Properties predicted by machine learning for materials that may not exist (not first-principles results):

Calculations on Te on the O site in SbPO4 (space group P21/m) with ML-HSE (remark: further charges may be stable) yield an E(+1/0) - E_VBM of 1.49 eV. With ML-r²SCAN, we obtain for the (111) surface of V6NiTl (space group Pm-3) a surface energy σ of 2.13 J/m^2. With ML-r²SCAN, we obtain for Sc3InO (space group Cm) a heat of formation of -1.51 eV/atom. Calculations on amorphous Ti0.8La0.2O1.38N0.35/GaN with ML-r2SCAN with hybrid band edges (remark: a learned potential made the glass; this method failed a lab check) yield a conduction-band offset (Ti0.8La0.2O1.38N0.35 minus GaN) of 0.47 eV. Calculations on TiV2O6 (space group P21) with ML-r2SCAN+U yield a m_e* of 2.49 m_0. Calculations on Ir2PrSi2(103) surface (space group P4/nmm) with ML-r²SCAN yield a work function of 4.07 eV. Calculations on amorphous Al0.73P0.21Si0.06O1.74 with ML-r²SCAN (remark: a learned potential made the glass) yield a static dielectric constant of 6.61. Calculations on TlSn2Cl5 (space group I4/mcm) with ML-r²SCAN yield an estimated band-gap energy of 3.21 eV.